| formula | method | unrelaxed work of separation W_sep [J m⁻²] |
|---|---|---|
| CoSi2(111)/HfSe2 monolayer | ML-r2SCAN+rVV10 | 0.53 |
| monolayer ZrS3 on NiSi2(111) | ML-r2SCAN+rVV10 | 0.37 |
| NbN(100)/WSSe monolayer (S side down) | ML-r2SCAN+rVV10 | 1.13 |
| Cu(110)/MoS2 monolayer | ML-r2SCAN+rVV10 | 1.13 |